Surrogate-model predictions

ML-r2SCAN+rVV10 run on Os(0001)/MgB-terminated aluminium diboride-type MgB₂(101̄4) (remark: this method has passed no lab check, and failed one on pairs that react) finished: ideal work of separation = 3.43 J/m^2
ML-r2SCAN+rVV10 run on tetragonal GeO₂(100)/tetragonal BaHCl(001) junction finished: ideal work of separation = 0.58 J/m^2
ML-r2SCAN+rVV10 run on hexagonal MgTe(101̄0)/rhombohedral YI₃(0001) junction finished: ideal work of separation = 0.18 J/m^2
ML-r2SCAN+rVV10 run on cubic Ir(111)/hexagonal Ni₃N(101̄1) junction finished: ideal work of separation = 4.54 J/m^2
ML-r2SCAN+rVV10 run on cubic Fe₃O₄(100)/cubic Ti₃AlN(100) junction finished: ideal work of separation = 4 J/m^2
ML-r2SCAN+rVV10 run on cubic Mo₃Al₂C(110)/tetragonal RuIn₃(101) junction (remark: this method failed a lab check: work of separation) finished: ideal work of separation = 3.22 J/m^2
ML-r2SCAN+rVV10 run on hexagonal PtSn(101̄0)/rhombohedral Ni₃S₂(101̄1) junction finished: ideal work of separation = 1.21 J/m^2
ML-r2SCAN+rVV10 run on Pm-3m TlBr(110) on Pn-3m SiC2N4(110) finished: ideal work of separation = 0.15 J/m^2
ML-r2SCAN+rVV10 run on Sb(0001)/rhombohedral trifluoride-type AlF₃(112̄0) (remark: this method failed a lab check: a work of adhesion's change between two substrates) finished: ideal work of separation = 0.23 J/m^2
ML-r2SCAN+rVV10 run on Pm-3m LuPd(100) on Fd-3m LaRu2(100) finished: ideal work of separation = 3.32 J/m^2
ML-r2SCAN+rVV10 run on P-6m2 TaN(10-11) on Ia-3 La2O3(110) (remark: this method failed a lab check: work of separation) finished: ideal work of separation = 2.8 J/m^2
ML-r2SCAN+rVV10 run on cubic MgCu₂(100)/cubic C(100) junction (remark: this method failed a lab check: work of separation) finished: ideal work of separation = 3.03 J/m^2
ML-r2SCAN+rVV10 run on Al(111)/CuAl2-type Ta₂Si(101) (remark: this method has passed no lab check, and failed one on pairs that react) finished: ideal work of separation = 3.15 J/m^2
ML-r2SCAN+rVV10 run on cubic TiN(100)/orthorhombic LaOS(201) junction (remark: this method failed a lab check: work of separation) finished: ideal work of separation = 1.03 J/m^2
ML-r2SCAN+rVV10 run on orthorhombic SrNbO₃(010)/orthorhombic In₄Se₃(010) junction (remark: this method failed a lab check: work of separation) finished: ideal work of separation = 0.72 J/m^2
ML-r2SCAN+rVV10 run on 4H SiC(101̄0)/monoclinic BiO₂(111) junction finished: ideal work of separation = 4.44 J/m^2
ML-r2SCAN+rVV10 run on P-3m1 Ti2O(01-11) on I-42d MgGeP2(001) (remark: this method failed a lab check: work of separation) finished: ideal work of separation = 2.24 J/m^2
ML-r2SCAN+rVV10 run on cubic TaIr₃(100)/cubic LiF(100) junction (remark: this method failed a lab check: work of separation) finished: ideal work of separation = 1.01 J/m^2
ML-r2SCAN+rVV10 run on cubic MgAu(111)/tetragonal TaBO₄(110) junction (remark: this method failed a lab check: work of separation) finished: ideal work of separation = 1.26 J/m^2
ML-r2SCAN+rVV10 run on tetragonal Ta₂B(001)/cubic Li(110) junction finished: ideal work of separation = 2.3 J/m^2
ML-r2SCAN+rVV10 run on orthorhombic Sr₂Nb₂O₇(010)/cubic NaCl(100) junction finished: ideal work of separation = 0.59 J/m^2
ML-r2SCAN+rVV10 run on hexagonal NbSe₂(0001)/trigonal SrMg₂N₂(0001) junction (remark: this method failed a lab check: work of separation) finished: ideal work of separation = 1.02 J/m^2
ML-r2SCAN+rVV10 run on Im-3m Li(110) on Pm-3m SrMg(100) finished: ideal work of separation = 1.1 J/m^2
ML-r2SCAN+rVV10 run on tetragonal TiAl(001)/cubic MnO(100) junction (remark: this method failed a lab check: work of separation) finished: ideal work of separation = 2.93 J/m^2
ML-r2SCAN+rVV10 run on orthorhombic LaRh(111)/cubic RbH(110) junction (remark: this method failed a lab check: work of separation) finished: ideal work of separation = 0.86 J/m^2
ML-r2SCAN+rVV10 run on cubic Th(110)/cubic Ir(111) junction finished: ideal work of separation = 4.71 J/m^2
ML-r2SCAN+rVV10 run on cubic Bi₂Ru₂O₇(111)/trigonal Ge₂As₂Te₅(0001) junction (remark: this method failed a lab check: work of separation) finished: ideal work of separation = 0.71 J/m^2
ML-r2SCAN+rVV10 run on tetragonal Fe₂B(001)/cubic Co(111) junction finished: ideal work of separation = 4.93 J/m^2
ML-r2SCAN+rVV10 run on Tl(0001) on B-ended AlB2(0001) (aluminium diboride structure) (remark: this method has passed no lab check, and failed one on pairs that react) finished: ideal work of separation = 1.31 J/m^2
ML-r2SCAN+rVV10 run on orthorhombic CrB₄(101)/cubic Cu(110) junction finished: ideal work of separation = 3.07 J/m^2
ML-r2SCAN+rVV10 run on hexagonal Ti₂GaN(0001)/monoclinic Ca₃WO₆(010) junction (remark: this method failed a lab check: work of separation) finished: ideal work of separation = 2.75 J/m^2
ML-r2SCAN+rVV10 run on cubic Al(111)/cubic Ar(110) junction (remark: this method failed a lab check: work of separation) finished: ideal work of separation = 0.13 J/m^2